Surrogate-model predictions

estimated r2SCAN+rVV10 gives P6/mmm ThNi2(0001)/P63/m Ti3Se4(11-20) a work of separation W_sep of 2.01 J/m^2.
estimated r2SCAN+rVV10 predicts that Pm-3n Mo3Si(111)/P6/mmm MgB2(10-10) has a work of separation W_sep of 6.06 J/m^2.